Calculated results with some random noise added

WSe2 (P63/mmc), He migration by the interstitial mechanism, bulk 2H, charge 0; approximate r²SCAN; migration barrier in the (0 0 1) plane 1.22 eV
C (Fd-3m), N on C's site next to N on C's site; approximate HSE06; pair binding energy (neutral defects, positive = bound) 3.65 eV